Estimates, from a fitted model

For each compound: ML-estimated Young's modulus [GPa]; ML-estimated highest phonon frequency [cm⁻¹]; ML-estimated bulk modulus [GPa]; ML-estimated Debye temperature [K]
Mn₆Ni₁₆Ge₇ = 135 267 146 320
Hf6AlSiC4 = 305 654 179 454
Ca2YBi3O7 = 83 623 65 276
ZrCoAl = 165 355 137 407
LiCl(GaN)₄ = 167 790 118 504
SiNi5 = 238 362 206 453
TmVS4 = 60 468 58 263
Fe₀.₉₈₃Rh₂.₀₀₇Mn₀.₀₀₈₁Mg₀.₀₀₀₉ = 268 242 215 411